Calculated results with some random noise added

Crystal	Case	Functional	Result
cadmium(II) telluride	As_Te–As_Te center	approximate HSE06	E_bind for As_Te[-] + As_Te[-] → (As_Te-As_Te)[2-] (positive = bound) -0.39 eV
aluminium nitride	Mg_Al–Zn_Al center	approximate HSE06	E_bind for Mg_Al[-] + Zn_Al[0] → (Mg_Al-Zn_Al)[-] (positive = bound) 0.03 eV